Estimates for ideal, clean interfaces

Formula & Method & Remark & Work of separation [J/m^2] \\
\hline
P-3m1 Ti2O(0001) on F-43m BN(110) & estimated r2SCAN+rVV10 & this method failed a lab check: work of separation & 3.9 \\
Pm-3m HoMg(110) on C2/c Cu6Sn5(001) & estimated r2SCAN+rVV10 & - & 2.6 \\
P4/mmm NbRu(111) on R-3m NaTmS2(0001) & estimated r2SCAN+rVV10 & this method failed a lab check: work of separation & 1.6 \\
Pd$_{2}$B(010) [Pnnm] grown on Sr$_{2}$Ta$_{2}$O$_{7}$(010) [Cmcm] & estimated r2SCAN+rVV10 & this method failed a lab check: work of separation & 0.8 \\
Li$_{3}$Sb(111) [Fm$\bar{3}$m] grown on TlSe(100) [I4/mcm] & estimated r2SCAN+rVV10 & - & 0.8 \\
F-43m CuI(110) on P-3m1 Ba3MgNb2O9(10-12) & estimated r2SCAN+rVV10 & - & 0.6 \\
P3121 GeO2(10-11) on Cmce Ta3I7(001) & estimated r2SCAN+rVV10 & - & 0.2 \\
I4/m Ti4O5(001) on P42/mnm IrO2(110) & estimated r2SCAN+rVV10 & - & 4.5 \\
delafossite-structured PtCoO$_{2}$(11$\bar{2}$0) with a V(110) overlayer & estimated r2SCAN+rVV10 & this method has passed no lab check, and failed one on pairs that react & 4.7 \\
Si(100) [Fd$\bar{3}$m] grown on AlO$_{2}$H(100) [Pnma] & estimated r2SCAN+rVV10 & - & 0.7 \\
YGa$_{2}$(11$\bar{2}$0) [P6/mmm] grown on Zr$_{5}$Ge$_{3}$(0001) [P6$_{3}$/mcm] & estimated r2SCAN+rVV10 & - & 2.8 \\
V$_{3}$Sn(100) [Pm$\bar{3}$n] grown on TiSi(110) [Pnma] & estimated r2SCAN+rVV10 & - & 4 \\
Hf(0001) on TiO2(001) (brookite structure) & estimated r2SCAN+rVV10 & this method failed a lab check: a work of adhesion's change between two substrates & 2.9 \\
NbRh$_{3}$(111) [Pm$\bar{3}$m] grown on MgCl$_{2}$(0001) [P$\bar{3}$m1] & estimated r2SCAN+rVV10 & this method failed a lab check: work of separation & 0.4 \\
Ni$_{3}$Ge(111) [Pm$\bar{3}$m] grown on WC(11$\bar{2}$0) [P$\bar{6}$m2] & estimated r2SCAN+rVV10 & - & 4.2 \\
Fm-3m YH2(111) on Fm-3m SrCl2(111) & estimated r2SCAN+rVV10 & this method failed a lab check: work of separation & 0.2 \\
SiSe$_{2}$(010) [Ibam] grown on Sr$_{3}$As$_{4}$(110) [Fdd2] & estimated r2SCAN+rVV10 & - & 0.4 \\
NbAu$_{2}$(10$\bar{1}$0) [P6/mmm] grown on TiO$_{2}$(112) [I4$_{1}$/amd] & estimated r2SCAN+rVV10 & this method failed a lab check: work of separation & 2.4 \\
Co$_{2}$FeAl(110) [Fm$\bar{3}$m] grown on MoC(10$\bar{1}$0) [P$\bar{6}$m2] & estimated r2SCAN+rVV10 & - & 4.9 \\
I4/mmm Th2N2Te(101) on F-43m SiC(110) & estimated r2SCAN+rVV10 & - & 1.2 \\
TaAs$_{2}$(20$\bar{1}$) [C2/m] grown on Nb$_{5}$Se$_{4}$(110) [I4/m] & estimated r2SCAN+rVV10 & - & 1.7 \\
Sc$_{2}$C(0001) [P$\bar{3}$m1] grown on SnO$_{2}$(101) [P4$_{2}$/mnm] & estimated r2SCAN+rVV10 & this method failed a lab check: work of separation & 5.3 \\
TaNi$_{2}$(112) [I4/mmm] grown on RbCl(100) [Fm$\bar{3}$m] & estimated r2SCAN+rVV10 & this method failed a lab check: work of separation & 1.2 \\
Pt$_{2}$Ge$_{3}$(201) [Pnma] grown on Cu(110) [Fm$\bar{3}$m] & estimated r2SCAN+rVV10 & - & 2.8 \\
rock salt-structured ZrC(110) with a Sr(111) overlayer & estimated r2SCAN+rVV10 & this method has passed no lab check, and failed one on pairs that react & 2.4 \\
ZrSiO$_{4}$(110) [I4$_{1}$/amd] grown on Se(10$\bar{1}$0) [P3$_{1}$21] & estimated r2SCAN+rVV10 & - & 0.2 \\
Fm-3m Co2FeSi(111) on Im-3m Fe(100) & estimated r2SCAN+rVV10 & - & 5.6 \\
Fm-3m ScSe(100) on I-4 Ni3P(100) & estimated r2SCAN+rVV10 & - & 2.3 \\
TaN(10$\bar{1}$0) [P$\bar{6}$m2] grown on TaS$_{3}$(10$\bar{2}$) [P2$_{1}$/m] & estimated r2SCAN+rVV10 & - & 0.4 \\
Ti$_{2}$AlN(10$\bar{1}$0) [P6$_{3}$/mmc] grown on Si$_{3}$N$_{4}$(11$\bar{2}$0) [P6$_{3}$/m] & estimated r2SCAN+rVV10 & this method failed a lab check: work of separation & 3.4 \\
Ni$_{3}$P(110) [I$\bar{4}$] grown on PdCoO$_{2}$(01$\bar{1}$2) [R$\bar{3}$m] & estimated r2SCAN+rVV10 & - & 2 \\
wolframite-structured InTaO$_{4}$(010) with an Ir(111) overlayer & estimated r2SCAN+rVV10 & this method failed a lab check: a work of adhesion's change between two substrates & 1.6 \\